Estimates, from a fitted model

For each compound: ML-estimated Debye temperature [kelvin]; ML-estimated Young modulus [GPa]; ML-estimated heat of formation [eV/at.]; ML-estimated volume per atom [Å³]
CsS₀.₁₉₂O₀.₇₆₈ = 130 19.6 -1.60 29.9
H₁₅C₁₂SO₂ = 280 12.8 -0.11 9.54
Cu₄VBa = 230 71 0.04 17.74
Dy2Zr2O7 = 520 232 -3.83 13.15
AlTm₀.₉Dy₀.₁ (Pbcm) = 280 104 -0.47 22.7
GeCu₂V₂H₁₀O₁₄ = 430 68 -1.41 9.44
CoB₁₂ (Fm3̄m) = 1100 451 -0.10 7.09
AgHgSi₃ = 300 101 0.07 19.01
GaNbZr₂Sm₂O₁₁ = 470 186 -3.40 12.55
Al₆Pd₇Mg₄ = 350 133 -0.76 15.65
Ge3LaRu = 300 124 -0.66 19.59
Ba₀.₉₂Ni₄Sb₉.₉₃Sn₂.₀₇ = 250 106 -0.31 23.6
LiRb₃F₄ = 250 36.8 -2.94 19.24
GdCrSi = 320 121 -0.57 19.26
Mo₃In = 410 274 0.04 16.49
Ba₂SiS₂O₂ = 270 63 -2.70 21.2
LaNbZr = 180 60 -0.01 25.8
In0.4B0.6As = 360 133 -0.02 18.35
LaSb₁₂Ir₄ = 250 142 -0.47 24.1
Fe3In (Pm-3n) = 290 118 0.05 14.03
Se0.12S0.88 = 180 16.6 -0.02 25.7
IrCu₁₃ = 330 149 0.03 11.97
Se₀.₁Te₀.₉ = 150 41.1 -0.03 32.7
LuAsRh = 240 151 -1.15 17.72
SbW = 290 189 0.08 19.55
HoSi₃P = 440 148 -0.57 18.82
MoZrSi = 450 276 -0.75 16.62
Ag₄TbSi₁₂ = 410 128 -0.06 18.09
Se₅GeB₂ = 210 37.4 -0.29 23.3
PdHf₂Gd₃ = 180 71 -0.33 25.8
SiSnS₄ (I4̄) = 230 32.2 -0.64 24.4
TbSbRh = 250 126 -1.05 21.0